Estimates, from a fitted model

Columns: ML-estimated band gap [eV]; ML-estimated average volume per atom [Å³]
Hf2Sn3S7: 1.25 23.6
Sr0.995La0.005O: 5.77 17.05
Ag2SnHgTe4: 0.33 32.4
Ge0.4Si0.6O2: 7.09 12.73
Al2.4Ga1.6As3P: 2.15 22.0
NiPdSe3: 0.19 18.36
SrGaAgTe3: 1.10 29.9
Al0.408B0.612In1.96Ga1.02P4: 1.85 21.2